{"formula": "glassy Si₀.₆₄Al₀.₂₄Zn₀.₁₂O₁.₇₆", "xc": "ML-r2SCAN with HSE06's shift", "remark": "a learned potential made the glass; this method failed a lab check", "refractive index at 633 nm": 1.534}
{"formula": "amorphous Ta54Ca22B14Al10 oxynitride with 49% N", "xc": "ML-r2SCAN with HSE06's shift", "remark": "a learned potential made the glass; this method failed a lab check", "refractive index at 633 nm": 2.249}
{"formula": "glassy Si-N (14 at.% N, balance Si, 2.320 g/cc)", "xc": "ML-r2SCAN with HSE06's shift", "remark": "a learned potential made the glass; this method failed a lab check", "refractive index at 633 nm": 3.97}
{"formula": "amorphous Mg67La17B16 oxide", "xc": "ML-r2SCAN with HSE06's shift", "remark": "a learned potential made the glass; this method failed a lab check", "refractive index at 633 nm": 1.775}
{"formula": "glassy Hf₀.₇₇Si₀.₁₆Y₀.₀₇O₁.₉₆", "xc": "ML-r2SCAN with HSE06's shift", "remark": "a learned potential made the glass; this method failed a lab check", "refractive index at 633 nm": 1.994}
{"formula": "glassy Ti₀.₆₁Te₀.₃₉O₂", "xc": "ML-r2SCAN with HSE06's shift", "remark": "a learned potential made the glass; this method failed a lab check", "refractive index at 633 nm": 2.304}
{"formula": "amorphous Y48Fe38Nb14 oxide", "xc": "ML-r2SCAN with HSE06's shift", "remark": "a learned potential made the glass; this method failed a lab check", "refractive index at 633 nm": 2.069}
{"formula": "glassy Sn₀.₃₁In₀.₂₇Zn₀.₂₅Ga₀.₁₇O₁.₅₃", "xc": "ML-r2SCAN with HSE06's shift", "remark": "a learned potential made the glass; this method failed a lab check", "refractive index at 633 nm": 2.061}
{"formula": "glassy Ti₀.₆₆Sr₀.₃₄O₁.₆₆", "xc": "ML-r2SCAN with HSE06's shift", "remark": "a learned potential made the glass; this method failed a lab check", "refractive index at 633 nm": 2.100}
{"formula": "amorphous Sn54Sb28Zr18 oxide", "xc": "ML-r2SCAN with HSE06's shift", "remark": "a learned potential made the glass; this method failed a lab check", "refractive index at 633 nm": 2.066}
{"formula": "amorphous Sn59In31Ba6Ga4 oxide", "xc": "ML-r2SCAN with HSE06's shift", "remark": "a learned potential made the glass; this method failed a lab check", "refractive index at 633 nm": 2.063}
{"formula": "amorphous Nb50In40As10 oxide", "xc": "ML-r2SCAN with HSE06's shift", "remark": "a learned potential made the glass; this method failed a lab check", "refractive index at 633 nm": 2.089}